{"compound": "HfNd2S5", "space_group": "Pnma", "system": "(210) facet", "method": "ML-r²SCAN", "remark": "4f levels left out", "E_vac − E_VBM [eV]": 5.72}
{"compound": "Rb4AuI3", "space_group": "Cmmm", "system": "(010) surface", "method": "ML-r2SCAN+D4", "E_vac − E_VBM [eV]": 5.04}
{"compound": "Lu2Ba2O5", "space_group": "P4/mmm", "system": "(001) facet", "method": "ML-r²SCAN", "E_vac − E_VBM [eV]": 3.81}
{"compound": "BaS9", "space_group": "P21/c", "system": "(112) facet", "method": "ML-r²SCAN", "E_vac − E_VBM [eV]": 5.65}
{"compound": "CsMg2PI2", "space_group": "P-3m1", "system": "(0001) surface", "method": "ML-r2SCAN+rVV10", "E_vac − E_VBM [eV]": 3.01}
{"compound": "GeSiO4", "space_group": "P21", "system": "(021) facet", "method": "ML-r2SCAN+rVV10", "E_vac − E_VBM [eV]": 8.09}
{"compound": "FrLi3Cl4", "space_group": "P-1", "system": "(01-1) surface", "method": "ML-r²SCAN", "E_vac − E_VBM [eV]": 6.69}
{"compound": "BaAsO3", "space_group": "P21/c", "system": "(11-1) surface", "method": "ML-r2SCAN+D4", "E_vac − E_VBM [eV]": 5.68}
{"compound": "CdMg4S5", "space_group": "I4/m", "system": "(231) facet", "method": "ML-r2SCAN+rVV10", "E_vac − E_VBM [eV]": 5.57}
{"compound": "Al7AsTe16O44", "space_group": "P1", "system": "(100) surface", "method": "ML-r²SCAN", "E_vac − E_VBM [eV]": 6.09}
{"compound": "Hf24SnSi7O64", "space_group": "P-42m", "system": "(001) surface", "method": "ML-r²SCAN", "E_vac − E_VBM [eV]": 7.38}
{"compound": "Ba3CaPb2O6", "space_group": "P-3m1", "system": "(01-11) surface", "method": "ML-r²SCAN", "E_vac − E_VBM [eV]": 3.75}
{"compound": "Mg15As4P6O40", "space_group": "Cmce", "system": "(001) facet", "method": "ML-r²SCAN", "E_vac − E_VBM [eV]": 6.71}
{"compound": "PtAgTeO6", "space_group": "C2/c", "system": "(11-2) facet", "method": "ML-r²SCAN", "E_vac − E_VBM [eV]": 6.74}
{"compound": "Ba2HoB2O6Cl", "space_group": "P21/m", "system": "(100) facet", "method": "ML-r²SCAN", "remark": "4f levels left out", "E_vac − E_VBM [eV]": 5.53}
{"compound": "TiO2", "space_group": "P-3m1", "system": "(0001) facet", "method": "ML-r²SCAN", "E_vac − E_VBM [eV]": 8.94}
{"compound": "PtSiS3", "space_group": "C2/m", "system": "(001) surface", "method": "ML-r2SCAN+rVV10", "E_vac − E_VBM [eV]": 6.11}
{"compound": "Sr3Co2O6", "space_group": "Pnnm", "system": "(011) facet", "method": "ML-r²SCAN", "E_vac − E_VBM [eV]": 3.67}
{"compound": "GaInSr2O5", "space_group": "Pnma", "system": "(102) facet", "method": "ML-r²SCAN", "E_vac − E_VBM [eV]": 4.70}
{"compound": "Ga5O6P", "space_group": "P63mc", "system": "(10-10) facet", "method": "ML-r2SCAN+rVV10", "E_vac − E_VBM [eV]": 6.31}
{"compound": "HfInZnN3", "space_group": "P21", "system": "(001) facet", "method": "ML-r2SCAN+rVV10", "E_vac − E_VBM [eV]": 5.43}
{"compound": "Ni3TeO6", "space_group": "Ia-3", "system": "(110) surface", "method": "ML-r2SCAN+U", "E_vac − E_VBM [eV]": 6.04}
{"compound": "In2SbP", "space_group": "Pca21", "system": "(320) facet", "method": "ML-r2SCAN+rVV10", "E_vac − E_VBM [eV]": 5.03}
{"compound": "MnPbF6", "space_group": "R-3", "system": "(10-10) facet", "method": "ML-r2SCAN+U", "E_vac − E_VBM [eV]": 8.36}
{"compound": "W2TiO8", "space_group": "P-3m1", "system": "(0001) facet", "method": "ML-r²SCAN", "E_vac − E_VBM [eV]": 9.31}
{"compound": "TlAsF6", "space_group": "R-3m", "system": "(11-20) surface", "method": "ML-r2SCAN+rVV10", "E_vac − E_VBM [eV]": 9.04}
{"compound": "SnO", "space_group": "R-3m", "system": "(11-1) surface", "method": "ML-r²SCAN", "E_vac − E_VBM [eV]": 4.85}
{"compound": "Mg2Si5N8", "space_group": "Pmn21", "system": "(112) facet", "method": "ML-r²SCAN", "E_vac − E_VBM [eV]": 5.08}
{"compound": "Hf3Cd2Se8", "space_group": "P213", "system": "(100) facet", "method": "ML-r2SCAN+rVV10", "E_vac − E_VBM [eV]": 5.97}
{"compound": "B9Se9Br6Cl11", "space_group": "P-1", "system": "(010) surface", "method": "ML-r2SCAN+rVV10", "E_vac − E_VBM [eV]": 6.21}
{"compound": "Al2AsSb", "space_group": "I-42d", "system": "(001) facet", "method": "ML-r2SCAN+rVV10", "E_vac − E_VBM [eV]": 5.35}
{"compound": "KPb4As3O12", "space_group": "P63", "system": "(10-10) facet", "method": "ML-r2SCAN+rVV10", "E_vac − E_VBM [eV]": 6.01}